Estimates for ideal, clean interfaces

ML-estimated r2SCAN+rVV10 gives an Immm LiC(011)/Pbam Ca2SnO4(010) stack an ideal work of separation of 1.47 J/m^2. ML-estimated r2SCAN+rVV10 predicts that a Pm-3m VRh3(110)/F-43m CuCl(110) stack (remark: this method failed a lab check: work of separation) has an ideal work of separation of 2.45 J/m^2. ML-estimated r2SCAN+rVV10 predicts that a P21/c ZrO2(110)/Pnnm CaCl2(010) stack has an ideal work of separation of 0.74 J/m^2. ML-estimated r2SCAN+rVV10 predicts that Pnma Co2Si(001) on Fm-3m Pt(111) has an ideal work of separation of 4.41 J/m^2. ML-estimated r2SCAN+rVV10 gives a Pmmn Ag3Sn(001)/Pm-3m HoTl(100) stack an ideal work of separation of 2.3 J/m^2. ML-estimated r2SCAN+rVV10 predicts that Pm-3m TmIn3(100) on P63/mmc Zr(10-10) has an ideal work of separation of 2.91 J/m^2. ML-estimated r2SCAN+rVV10 predicts that a P63/mmc MnBi(10-10)/Pm-3m Sc3InN(110) stack has an ideal work of separation of 1.95 J/m^2. ML-estimated r2SCAN+rVV10 gives P-62m Yb3Si5(10-11) on Cmc21 K2S3(100) (remark: this method failed a lab check: work of separation) an ideal work of separation of 1.46 J/m^2. ML-estimated r2SCAN+rVV10 predicts that a Pm-3m ZrIr3(111)/Fm-3m Pt(100) stack has an ideal work of separation of 4.88 J/m^2. ML-estimated r2SCAN+rVV10 predicts that Fm-3m Au(110) on C2/m TiO(201) has an ideal work of separation of 2.74 J/m^2. ML-estimated r2SCAN+rVV10 predicts that Pnma NiSi(001) on Fm-3m TbAs(100) has an ideal work of separation of 1.61 J/m^2. ML-estimated r2SCAN+rVV10 predicts that a Fm-3m CaF2(110)/Pm-3m K3OI(100) stack has an ideal work of separation of 0.92 J/m^2. ML-estimated r2SCAN+rVV10 gives Sr(001) on LaAlO3(11−20) (rhombohedral perovskite structure) (remark: this method failed a lab check: a work of adhesion's change between two substrates) an ideal work of separation of 0.92 J/m^2. ML-estimated r2SCAN+rVV10 predicts that a P-31m Ta2N(0001)/P6/mmm ZrB2(0001) stack has an ideal work of separation of 8.96 J/m^2. ML-estimated r2SCAN+rVV10 predicts that NiAl(110) on a TiAl-terminated Ti3AlN(111) (antiperovskite structure) substrate (remark: this method has passed no lab check, and failed one on pairs that react) has an ideal work of separation of 3.74 J/m^2. ML-estimated r2SCAN+rVV10 predicts that P63/mmc V2AlC(0001) on Fm-3m Cs2SnCl6(110) (remark: this method failed a lab check: work of separation) has an ideal work of separation of 1.55 J/m^2.